These calculated values have been blurred a little, so none is exact.

Property: segregation energy from bulk In0.5Ga0.5P; system: substitutional Zn on the Al, Ga or In site at the In0.5Al0.5P/In0.5Ga0.5P(001) heterointerface (1.55·10¹⁴ at./cm²); approximate HSE06 value: 0.00 eV.
In approximate HSE06, the (-1/0) level relative to the valence band maximum associated with the La_Ca-H_i complex in cubic CaF2 (remark: the host may rearrange around La_Ca–H_i(-1)) is about 8.73 eV.
Question: For the C_O-Si_Hf complex in HfO2 (Pca21), what is the relative energy of the most stable configuration found at 4.07 Å separation (q = -2, closest pair set to zero) in approximate r2SCAN? Answer: 0.8 eV.
Within the approximate r2SCAN+rVV10 with HSE06 band edges approximation, the CBO (Sc4C3 − BaTiO3) for I-43d Sc4C3(110) on R3m BaTiO3(11-20) takes the value 0.83 eV.
The segregation energy from bulk GaN for an interstitial hydrogen atom at the interface of AlN grown on (0001)-oriented GaN (2.85·10¹⁴ at./cm²), according to approximate HSE06, is -0.14 eV.
With approximate HSE06, the metastable (-1/0) level's depth below the conduction band minimum for Mg on In's site next to Mg on In's site in bixbyite In2O3 (Ia-3) is about 0.5 eV.
The value we adopt for the approximate r2SCAN segregation energy from bulk GaAs of Fe in place of Ga or In at the interface of In0.25Ga0.75As on GaAs(001) (1.56×10¹⁴ per cm²) is -0.1 eV.
At the approximate r2SCAN level, the ΔEm for migration in the (0 0 1) plane for interstitial platinum diffusion in GaN (neutral) is about 1.47 eV.
For a system consisting of F-43m LiZnN(110) on F-43m CdSe(110), the approximate r2SCAN+rVV10 with HSE06 band edges VBO (LiZnN − CdSe) is 0.1 eV.
As for the C_Si-Sn_Si complex in alpha-quartz O2Si, the E_bind (positive if bound) for C_Si⁰ + Sn_Si⁰ ⇌ (C_Si–Sn_Si)⁰ with approximate PBE0 comes out at about 0.59 eV.
